Machine-learning estimates, not calculations

We ran surrogate r²SCAN+rVV10 on Ti$_{3}$InN(100) with a TaO$_{2}$(110) overlayer and found that its work of separation is 2.71 J/m². We ran surrogate r²SCAN+rVV10 on Ca$_{2}$SiO$_{4}$(100) with an Au(100) overlayer (remark: this method failed a lab check: work of separation) and found that its work of separation is 0.73 J/m². We ran surrogate r²SCAN+rVV10 on VRh$_{3}$(100) with a hexagonal NbN(10-10) overlayer and found that its work of separation is 3.82 J/m². We ran surrogate r²SCAN+rVV10 on Zn(0001) with a Co$_{2}$Si(101) overlayer and found that its work of separation is 2.97 J/m². We ran surrogate r²SCAN+rVV10 on CaSe(100) with a Ti$_{3}$AlC(100) overlayer (remark: this method failed a lab check: work of separation) and found that its work of separation is 1.47 J/m². We ran surrogate r²SCAN+rVV10 on Sr(111) bonded to ReB$_{2}$(11−20) (remark: this method has passed no lab check, and failed one on pairs that react) and found that its work of separation is 2.58 J/m². We ran surrogate r²SCAN+rVV10 on Mg$_{2}$Ge(110) with an Ir$_{2}$P(110) overlayer (remark: this method failed a lab check: work of separation) and found that its work of separation is 2.74 J/m². When Zr$_{3}$Te(110) with a CoB(210) overlayer is calculated with surrogate r²SCAN+rVV10, the work of separation is 4.44 J/m².